Machine-learning estimates, not calculations

With ML-r²SCAN+rVV10, we obtain for a P4$_{1}$2$_{1}$2 Ti$_{5}$Si$_{4}$(001)/Pm$\bar{3}$m ScRh$_{3}$(110) junction a work of separation per unit area of 5.13 J m-2.
Calculations on a Pm$\bar{3}$m ScAl$_{3}$(100)/I4/mcm V$_{5}$Si$_{3}$(100) junction with ML-r²SCAN+rVV10 yield a work of separation per unit area of 3.57 J m-2.